Machine-learning estimates for known or invented materials (not simulated directly)

We ran ML-r2SCAN with HSE06 band edges on interstitial O in K2O (Pn-3m) (remark: further charges may be stable) and found that its (1-/0) charge transition level above the VBM is 1.97 eV.